Learned estimates of DFT results (not calculations):

[ML-r2SCAN meta-GGA] Ba2LuF7 (P21212): shear modulus of elasticity = 27.5 GPa
[ML-r²SCAN+rVV10 with HSE06 band edges] cubic Ni3Si(110)/orthorhombic Cd2GeAs4(001) interface (remark: this method failed a lab check): electron injection barrier = 0.62 eV
[ML-r²SCAN, quasi-harmonic to first order] Ti3HgCdAlBC (R-3m): mean linear thermal expansion coefficient at 300 K from r2SCAN = 10.1 ×10⁻⁶ K⁻¹
[ML-r2SCAN meta-GGA] RbLiO (Cmce): static dielectric constant κ = 9.5
[ML-r²SCAN with hybrid band edges] Ba0.6Si0.4O1.2N0.13 gate dielectric on single-layer MoSe2 (remark: a learned potential made the glass; this method failed a lab check): conduction band offset (Ba0.6Si0.4O1.2N0.13 relative to MoSe2) = 2.98 eV
[ML-r2SCAN meta-GGA] Bi2Ti2O7 (Fd-3m), (100) surface, from the bulk band edges: IP = 5.94 eV
[ML-r²SCAN+rVV10 on a learned potential's paths] silver gallium sulfide (I-42d), Ag vacancy migration, ion charge: 1, path: the easiest: diffusion barrier = 0.51 eV
[ML-r²SCAN+D3] amorphous Sb33Ga16Se51 (remark: a learned potential made the glass): estimated band gap Eg excluding band-tail states = 1.41 eV
[ML-r2SCAN meta-GGA] Ce3Cr2N6 (I4/mmm): room-temperature resistivity = 89 μΩ·cm
[ML-HSE06 hybrid DFT] CuGaTeS (Cc), Zn(Cu) (remark: further charges may be stable): transition level ε(0/+) measured from the VBM = 1.63 eV
[ML-HSE06 + spin-orbit coupling] In0.4375Al0.5625As0.25P0.75/GaAs0.75Sb0.25 heterostructure, (001) orientation, at the in-plane lattice constant of GaAs (remark: this method failed a lab check): conduction band offset ΔEc (positive if lower in In0.4375Al0.5625As0.25P0.75) = -0.12 eV
[ML-HSE06 + spin-orbit coupling] In0.875Al0.125P/In0.125Al0.875Sb heterostructure, (001) orientation, at the in-plane lattice constant of GaAs0.375Sb0.625 (remark: this method failed a lab check): valence band offset ΔEv (positive if lower in In0.125Al0.875Sb) = -0.94 eV
[ML-r²SCAN+rVV10] amorphous Al95Ga5 oxynitride with 83% N (remark: a learned potential made the glass): formation energy = -1.61 eV/atom
[ML-rev-vdW-DF2] TaTe5 (P3): estimated band gap = 0.00 eV
[ML-r²SCAN+rVV10] a-HfO2-B2O3-Li2O (21.3 mol% B2O3 and 7.7 mol% Li2O, balance HfO2) (remark: a learned potential made the glass): modulus of elasticity in tension = 112 GPa
[an ML model of a dielectric-dependent hybrid + spin-orbit coupling] β-Al0.5Ga1.5O3/β-Al0.5In0.5GaO3 on β-Al1.25Ga0.75O3(001) (remark: this method failed a lab check): valence band offset ΔEv (positive if lower in β-Al0.5In0.5GaO3) = -0.32 eV